Output of a DFT surrogate for known or invented materials:

PtSc₂Ge [Pmmm] / ML-r²SCAN / formation energy from the elements -1.03 eV/atom
Pt (100) on hexagonal MoS₂ (0001) / ML-r2SCAN+rVV10 with HSE06 band edges (remark: this method failed a lab check) / n-SBH 0.79 eV
PdBiSb [P4/nmm], (103) surface / ML-r2SCAN+rVV10 / work function 4.36 eV
ZnSc2S4 [Fd-3m], Co on Zn's site / ML-DD-RSH-CAM (remark: further charges may be stable) / E(0/-1) - E_VBM 2.15 eV